# Approximate values from a learned model for real and hypothetical materials

When Rb2CrF8 (C2/m) is calculated with ML-r2SCAN shifted to the HSE06 gap, the photovoltaic efficiency limit of a 0.5 μm film from direct optical transitions is 8.3 %. When Nb3VAg3S10 (P4mm) is calculated with ML-r2SCAN+rVV10, the energy by which FM order is favored over the best competing order is -4 meV per magnetic atom. When R-3c Al2O3(11-23) on Pm-3m SrTiO3(100) is calculated with ML-r2SCAN+rVV10, the interface dipole potential is 0.19 eV. We ran ML-r2SCAN on Nb4IrRuPt3Au3 (Pc) and found that its reflectance (λ = 650 nm) is 57.6 %.